In place of calculations or measurements, all entries below give a machine-learned model's estimate of what the named method would yield. Some random noise has been added.

ML-estimated HSE06 predicts the association energy (energy released on pairing, with all species neutral) for one Y atom in place of a host Hf atom as a nearest neighbour of a single Y atom replacing Zr in HfZrO4 to be about 0.8 eV.
Checked the ML-estimated HSE06 defect-pair binding energy (all species neutral, positive for attraction) for an extra Mn atom between lattice sites and Y occupying one Hf site on neighbouring sites in HfZrO4 (Pc) and got 4.95 eV.
If you need the pair binding energy for one O atom in an interstitial position and the V_Zn defect side by side in InGaZnO4 (remark: all defects neutral), ML-estimated HSE06 gives about 1.7 eV.
For a complex of As occupying one Ga site and the O monovacancy at nearest-neighbour separation in β-Ga2O3 (remark: all defects neutral), the pairwise binding energy expected from ML-estimated HSE06 is about 0.48 eV.
The ML-estimated HSE06 number for the binding energy (energy released when two neutral defects form a neutral pair) of the 1NN complex of a single Cu interstitial with the Cl interstitial in β-Ga2O3 is about 2.0 eV.
Entry for a defect pair in BN (F-43m) with interstitial Co next to Br on the N sublattice: ML-estimated HSE06 neutral complex binding energy = about 0.9 eV.
The ML-estimated HSE06 result for the binding energy (cost of moving the two defects far apart, all species neutral) of the 1NN complex of one Si atom in place of a host O atom with Si at a site normally held by O in In2O3 (Ia-3) is about 0.6 eV.
